Machine-learning estimates, not calculations

ML-estimated r2SCAN+rVV10 predicts that cubic ZnSe2(110) on top of chalcopyrite AgInTe2(110) has a work of separation of 0.7 J/m2. ML-estimated r2SCAN+rVV10 predicts that Fm-3m NbC(100) on Fm-3m PtIn2(110) has a work of separation of 1.4 J/m2. ML-estimated r2SCAN+rVV10 gives Fm-3m Ir2P(110) on Fd-3m YNi2(110) a work of separation of 4.3 J/m2. ML-estimated r2SCAN+rVV10 predicts that cubic RuSi(100) on top of cubic CdTe(110) has a work of separation of 1.1 J/m2. ML-estimated r2SCAN+rVV10 gives hexagonal Zr5Al3C(10-10) on top of orthorhombic YGe3(010) a work of separation of 3.4 J/m2. ML-estimated r2SCAN+rVV10 gives Rh(111) bonded to α-MoB-type WB(112) (remark: this method has passed no lab check, and failed one on pairs that react) a work of separation of 4.8 J/m2. ML-estimated r2SCAN+rVV10 predicts that hexagonal Sc5Si3(10-10) on top of cubic BaMoO3(100) has a work of separation of 3.3 J/m2. ML-estimated r2SCAN+rVV10 gives monoclinic CuAl(11-2) on top of monoclinic BaBiO3(10-1) (remark: this method failed a lab check: work of separation) a work of separation of 2.9 J/m2. ML-estimated r2SCAN+rVV10 gives Pm-3m Ni3Si(111) on P63/mmc La(0001) a work of separation of 3.2 J/m2. ML-estimated r2SCAN+rVV10 predicts that orthorhombic Cr3C2(001) on top of rhombohedral Pd20Te7(11-20) has a work of separation of 3.2 J/m2. ML-estimated r2SCAN+rVV10 gives tetragonal Hf5Te4(110) on top of tetragonal Cs2HgO2(110) (remark: this method failed a lab check: work of separation) a work of separation of 1.2 J/m2. ML-estimated r2SCAN+rVV10 predicts that Fm-3m ThN(100) on I4/mcm Zr2Ni(101) has a work of separation of 2.6 J/m2.